Machine-learning estimates, not calculations

crystal & functional & remark & work of separation [J m-2] \\
\hline
tetragonal TiAl(110) grown on cubic SrHg(100) & surrogate r2SCAN+rVV10 & - & 2.11 \\
hexagonal Cr$_{2}$AlC(10$\bar{1}$0) grown on rhombohedral BaTiO$_{3}$(11$\bar{2}$0) & surrogate r2SCAN+rVV10 & this method failed a lab check: work of separation & 1.12 \\
cubic Co$_{2}$MnSi(110) grown on SiC(110) [F$\bar{4}$3m] & surrogate r2SCAN+rVV10 & this method failed a lab check: work of separation & 3.2 \\
P2/c MgWO4(010) on I4/mmm Sr4As2O(001) & surrogate r2SCAN+rVV10 & - & 1.04 \\
TiSi$_{2}$(010) [Cmcm] grown on orthorhombic Mo$_{2}$C(101) & surrogate r2SCAN+rVV10 & - & 4.7 \\
cubic Laves phase MgCu$_{2}$(110) grown on cubic LaCd(110) & surrogate r2SCAN+rVV10 & - & 2.38 \\
tetragonal ZnSnP$_{2}$(101) grown on tetragonal Sr$_{2}$ZnN$_{2}$(110) & surrogate r2SCAN+rVV10 & - & 1.23 \\
P42/nmc Nb4O5(100) on Fm-3m Mg2Sn(110) & surrogate r2SCAN+rVV10 & this method failed a lab check: work of separation & 2.02 \\
CuAu-type NbIr(100) grown on orthorhombic Sr$_{2}$Ta$_{2}$O$_{7}$(010) & surrogate r2SCAN+rVV10 & this method failed a lab check: work of separation & 2.28 \\
P6/mmm LaGa2(10-12) on I4/m Ti4O5(100) & surrogate r2SCAN+rVV10 & - & 1.66 \\
monoclinic CuAl(001) grown on layered LiNbO$_{2}$(0001) & surrogate r2SCAN+rVV10 & this method failed a lab check: work of separation & 0.97 \\
rhombohedral GeTe(11$\bar{2}$0) grown on cubic BeS(110) & surrogate r2SCAN+rVV10 & - & 0.3 \\
tetragonal Sr$_{2}$TiO$_{4}$(001) grown on monoclinic NdS$_{2}$(010) & surrogate r2SCAN+rVV10 & - & 0.87 \\
orthorhombic CaTi$_{2}$O$_{4}$(001) grown on orthorhombic SnS(100) & surrogate r2SCAN+rVV10 & this method failed a lab check: work of separation & 1.03 \\
Pm-3n V3Ge(110) on Pm-3m NbRh3(110) & surrogate r2SCAN+rVV10 & - & 6.17 \\
Re(0001) coating on Mo-terminated A15-structured Mo$_{3}$Si(001) & surrogate r2SCAN+rVV10 & this method has passed no lab check, and failed one on pairs that react & 4.51 \\
Fm-3m LaH2(111) on P6422 TaSi2(10-11) & surrogate r2SCAN+rVV10 & - & 2.17 \\
Cmcm Fe3Al2Si4(001) on Pmn21 WTe2(001) & surrogate r2SCAN+rVV10 & - & 1.43 \\
hexagonal SrPd$_{5}$(10$\bar{1}$0) grown on hexagonal Zr(10$\bar{1}$0) & surrogate r2SCAN+rVV10 & - & 5.15 \\
bct In(101) grown on rhombohedral Ca$_{2}$AsI(0001) & surrogate r2SCAN+rVV10 & this method failed a lab check: work of separation & 0.22 \\
cubic ZrRu(100) grown on hexagonal Ru(0001) & surrogate r2SCAN+rVV10 & - & 4.66 \\
cubic Ca(111) grown on rhombohedral Ba$_{3}$As$_{2}$O$_{8}$(0001) & surrogate r2SCAN+rVV10 & this method failed a lab check: work of separation & 0.61 \\
cubic Ni$_{3}$Ge(111) grown on body-centered cubic Ta(110) & surrogate r2SCAN+rVV10 & - & 4.81 \\
cubic ScPt$_{3}$(100) grown on cubic HfW$_{2}$(100) & surrogate r2SCAN+rVV10 & - & 5.55 \\